ML-DFT (r2SCAN) gives CaLa5Y11Sc2 in P4/mnc a bulk modulus B of 34 GPa.
ML-r2SCAN+rVV10 gives (PO)(BH4) in C2/m a bulk modulus B of 12 GPa.
ML-r2SCAN+rVV10 predicts that Hg₃Cd₂Ge₁₀ in R3m, no. 160 has a bulk modulus B of 56 GPa.
ML-r2SCAN+rVV10 gives B9H16Cl2NO8Pr in P-1 a bulk modulus B of 21 GPa.
ML-r2SCAN+rVV10 predicts that C18H6Mg3O12 in R-3 has a bulk modulus B of 47 GPa.
ML-DFT (LDA) predicts that Pd₃Bi₃Se₂S in R3m, no. 160 has a bulk modulus B of 86 GPa.
ML-DFT (r2SCAN) predicts that Hf₂Sc₁₀H₅C₃ in P1̄, no. 2 has a bulk modulus B of 86 GPa.
ML-r2SCAN+U predicts that CoZnBaF₇ in Cc, no. 9 has a bulk modulus B of 64 GPa.